According to ML-r²SCAN+D3, GeSiSe glass (atomic ratio Ge:Si:Se = 19:5:76) (remark: a learned potential made the glass) has a formation energy per atom (ΔE_f) of -0.15 eV per atom.